## Si$_{0.46875}$Ge$_{0.53125}$/Si$_{0.4375}$Ge$_{0.5625}$ interface, (001) orientation, at the in-plane lattice constant of InP
ML-HSE06+SOC results
remark: this method failed a lab check
hole barrier from the first layer into the second: -0.01 eV

## MgS$_{0.9375}$Se$_{0.0625}$/Hg$_{0.125}$Zn$_{0.875}$S$_{0.6875}$Se$_{0.3125}$ interface, (110) orientation, at the in-plane lattice constant of GaAs
ML-HSE06+SOC results
remark: this method failed a lab check
hole barrier from the first layer into the second: -1.26 eV